ML-r2SCAN predicts that the (11$\bar{2}$0) face of rhombohedral SrGeF$_6$ (strontium hexafluorogermanate) (space group R$\bar{3}$m) (from the bulk band edges) has an ionization potential of 9.85 eV.

ML-HSE06 gives the (100) face of triclinic BaZn$_2$P$_2$O$_8$ (space group P$\bar{1}$) (from the bulk band edges) an ionization potential of 8.08 eV.

ML-HSE06 gives the (101) face of orthorhombic As1 Na1 O8 Sr2 U1 (space group Ibca) (from the bulk band edges) an ionization potential of 6.05 eV.

ML-HSE06 gives the (001) face of monoclinic C$_2$H$_9$BKN (space group P2$_1$/c) (from the bulk band edges) an ionization potential of 6.07 eV.

ML-r2SCAN+U gives the (010) face of monoclinic MnBiF$_6$ (space group P2$_1$/c) (from the bulk band edges) an ionization potential of 7.69 eV.

ML-r2SCAN+rVV10 gives the (12$\bar{3}$2) face of rhombohedral ScLaBa$_3$S$_6$ (space group R$\bar{3}$c) (from the bulk band edges) an ionization potential of 4.77 eV.

ML-r2SCAN+rVV10 gives the (110) face of tetragonal ordered In$_{0.75}$Al$_{0.25}$Sb (space group I$\bar{4}$2m) (from the bulk band edges) an ionization potential of 4.83 eV.

ML-r2SCAN+rVV10 predicts that the (10$\bar{1}$4) face of rhombohedral Dy$_2$GeS$_4$ (space group R$\bar{3}$m) (from the bulk band edges) (remark: 4f levels left out) has an ionization potential of 5.21 eV.

ML-r2SCAN+U gives the (1$\bar{1}$0) face of triclinic VSn$_3$O$_5$ (space group P1) (from the bulk band edges) an ionization potential of 4.66 eV.

ML-HSE06 gives the (010) surface of ZnSn2Te3 (space group Cc) (from the bulk band edges) an ionization potential of 4.67 eV.

ML-r2SCAN predicts that the (100) face of monoclinic Mg$_2$Ca$_4$Si$_3$O$_{12}$ (space group P2) (from the bulk band edges) has an ionization potential of 7.01 eV.

ML-r2SCAN gives the (001) face of orthorhombic Ba$_4$B$_2$OP$_4$ (space group Cmce) (from the bulk band edges) an ionization potential of 3.56 eV.

ML-r2SCAN gives the (10$\bar{1}$1) face of trigonal La$_2$O$_2$Se (lanthanum oxyselenide) (space group P$\bar{3}$m1) (from the bulk band edges) an ionization potential of 5.01 eV.

ML-r2SCAN gives the (112) face of tetragonal Li$_7$SbSe$_2$ (space group I4/mmm) (from the bulk band edges) an ionization potential of 3.37 eV.

ML-r2SCAN gives the (11$\bar{2}$0) face of rhombohedral KClF$_6$ (space group R$\bar{3}$) (from the bulk band edges) an ionization potential of 8.42 eV.

ML-r2SCAN predicts that the (13$\bar{1}$) face of monoclinic Mg$_2$Ag$_2$SeO$_6$ (space group C2/m) (from the bulk band edges) has an ionization potential of 5.58 eV.

ML-r2SCAN+rVV10 predicts that the (10$\bar{1}$7) face of rhombohedral In$_2$Ge$_2$S$_3$ (space group R3m) (from the bulk band edges) has an ionization potential of 4.84 eV.

ML-r2SCAN gives the (40$\bar{1}$) face of monoclinic SrSnP$_2$O$_8$ (space group C2/m) (from the bulk band edges) an ionization potential of 8.20 eV.

ML-HSE06 gives the (021) face of orthorhombic MnSc$_2$S$_4$ (space group Cmc2$_1$) (from the bulk band edges) an ionization potential of 6.37 eV.

ML-HSE06 gives the (331) face of cubic dicalcium silicide (from the bulk band edges) an ionization potential of 3.44 eV.

ML-HSE06 gives the (40$\bar{1}$) face of monoclinic Cu$_7$In$_7$Ba$_{15}$Se$_3$S$_{32}$ (space group Cm) (from the bulk band edges) an ionization potential of 4.95 eV.

ML-r2SCAN gives the (131) face of orthorhombic CaLi$_2$SrAs$_2$ (space group Cmcm) (from the bulk band edges) an ionization potential of 3.59 eV.

ML-HSE06 predicts that the (001) face of tetragonal Y$_2$OS$_2$ (space group P4/nmm) (from the bulk band edges) has an ionization potential of 6.53 eV.

ML-r2SCAN+rVV10 gives the (110) face of tetragonal BeMg$_3$Te$_4$ (space group I$\bar{4}$2m) (from the bulk band edges) an ionization potential of 5.96 eV.